Estimated by a model fitted to DFT

At the ML-predicted r²SCAN+rVV10 level, I-42m Cu2CdGeSe4 (001) covered by I4/mmm ZrH2 (101) (remark: this method failed a lab check: work of separation) shows a work of separation of 1.02 J/m².
At the ML-predicted r²SCAN+rVV10 level, I-42d AgInS2 (101) covered by P21212 Pd7Se4 (010) (remark: this method failed a lab check: work of separation) shows a work of separation of 1.26 J/m².
At the ML-predicted r²SCAN+rVV10 level, Fm-3m Co2FeSi (100) covered by Pm-3m MgAu (111) shows a work of separation of 2.47 J/m².
At the ML-predicted r²SCAN+rVV10 level, Pm-3m NdCd (110) covered by Pm-3m TmMg (110) shows a work of separation of 2.22 J/m².
According to ML-predicted r²SCAN+rVV10, P4/mbm Hf3Ge2 (100) covered by P-6m2 LiPd (0001) has a work of separation of 3.68 J/m².
According to ML-predicted r²SCAN+rVV10, I41/amd LuPO4 (110) covered by P41212 TeO2 (101) has a work of separation of 0.55 J/m².
At the ML-predicted r²SCAN+rVV10 level, Cmc21 Sr2Nb2O7 (010) covered by Fd-3m Fe3O4 (100) (remark: this method failed a lab check: work of separation) shows a work of separation of 1.13 J/m².
According to ML-predicted r²SCAN+rVV10, I4/m Ti5Se4(110) on P63/mmc AuSn(10-10) has a work of separation of 0.92 J/m².
At the ML-predicted r²SCAN+rVV10 level, Pnnm CaCl2 (010) covered by I-42d CaGeN2 (110) shows a work of separation of 0.5 J/m².
At the ML-predicted r²SCAN+rVV10 level, I4/mmm Th2N2Te (101) covered by Pbcn W2C (101) (remark: this method failed a lab check: work of separation) shows a work of separation of 2.45 J/m².
According to ML-predicted r²SCAN+rVV10, Fm-3m Ni(100) on I4/mcm W5Si3(110) has a work of separation of 5.03 J/m².
At the ML-predicted r²SCAN+rVV10 level, I4/mmm HfH2 (101) covered by Cmcm YGe (010) shows a work of separation of 2.17 J/m².
According to ML-predicted r²SCAN+rVV10, C2/m TaAs2(20-1) on C2/m AlNbO4(001) (remark: this method failed a lab check: work of separation) has a work of separation of 0.32 J/m².
According to ML-predicted r²SCAN+rVV10, Fm-3m TiN(100) on P63/mmc NiSb(10-11) has a work of separation of 1.98 J/m².
According to ML-predicted r²SCAN+rVV10, Pm-3m ScPt3 (111) covered by Fm-3m Al (110) has a work of separation of 3.44 J/m².
At the ML-predicted r²SCAN+rVV10 level, I4/mmm ZrAl3 (001) covered by Pnma CoB (210) shows a work of separation of 3.91 J/m².
According to ML-predicted r²SCAN+rVV10, P4/nmm BaHI (001) covered by Fd-3m MgSc2S4 (100) has a work of separation of 0.31 J/m².
According to ML-predicted r²SCAN+rVV10, P4/mmm NbIr(101) on Fd-3m ScNi2(111) has a work of separation of 4.61 J/m².
At the ML-predicted r²SCAN+rVV10 level, P-3m1 SiTe2(01-11) on P-3m1 HfS2(0001) (remark: this method failed a lab check: work of separation) shows a work of separation of 0.2 J/m².
At the ML-predicted r²SCAN+rVV10 level, Fm-3m Ir2P(110) on I-42m Cu2HgGeS4(103) (remark: this method failed a lab check: work of separation) shows a work of separation of 1.57 J/m².
According to ML-predicted r²SCAN+rVV10, Pm-3m PrCd(111) on R-3 In6WO12(0001) (remark: this method failed a lab check: work of separation) has a work of separation of 2.29 J/m².
According to ML-predicted r²SCAN+rVV10, R-3 Mo3Te4(01-12) on P4/mmm MnPt(001) has a work of separation of 1.74 J/m².
At the ML-predicted r²SCAN+rVV10 level, Fm-3m BaS (100) covered by P6/mmm VB2 (10-11) (remark: this method failed a lab check: work of separation) shows a work of separation of 0.7 J/m².
According to ML-predicted r²SCAN+rVV10, the Al (001)/Si-terminated Mo5Si3 (110) (W5Si3 type) interface (remark: this method has passed no lab check, and failed one on pairs that react) has a work of separation of 2.14 J/m².
At the ML-predicted r²SCAN+rVV10 level, the Cu (111)/WO3 (−101) (monoclinic tungsten trioxide type) interface (remark: this method failed a lab check: a work of adhesion's change between two substrates) shows a work of separation of 0.81 J/m².
According to ML-predicted r²SCAN+rVV10, I4/mmm Ca4Sb2O (001) covered by P42/mnm SnO2 (110) has a work of separation of 1.09 J/m².
At the ML-predicted r²SCAN+rVV10 level, Im-3m K (110) covered by R-3m Y2C (10-14) shows a work of separation of 0.5 J/m².
According to ML-predicted r²SCAN+rVV10, Pnma SnS(100) on R-3c InF3(10-11) has a work of separation of 0.49 J/m².
According to ML-predicted r²SCAN+rVV10, P4/nmm NdSF(001) on Fm-3m RbF(100) has a work of separation of 0.45 J/m².
At the ML-predicted r²SCAN+rVV10 level, R-3m Ba3As2O8 (0001) covered by Pnma K2SO4 (100) shows a work of separation of 0.68 J/m².
According to ML-predicted r²SCAN+rVV10, P-6m2 NbN(10-11) on P63/mmc BN(0001) (remark: this method failed a lab check: work of separation) has a work of separation of 0.91 J/m².
According to ML-predicted r²SCAN+rVV10, Cmc21 Bi2SiO5 (110) covered by Pnma LaFeO3 (100) has a work of separation of 1.4 J/m².